A fitted model's guesses for materials that may not exist (not first-principles results).

| Formula | Theory | Remark | Static dielectric constant |
|---|---|---|---|
| amorphous In₀.₈₂Zr₀.₁Al₀.₀₈O₁.₅₅ | ML-r2SCAN | a learned potential made the glass | 17 |
| amorphous Si₀.₇₉B₀.₁₂Al₀.₀₉O₁.₉ | ML-r2SCAN | a learned potential made the glass | 3.9 |
| amorphous Y53Zr47 oxide | ML-r2SCAN | a learned potential made the glass | 21 |
| amorphous Hf83Pb11Ti6 oxide | ML-r2SCAN | a learned potential made the glass | 20 |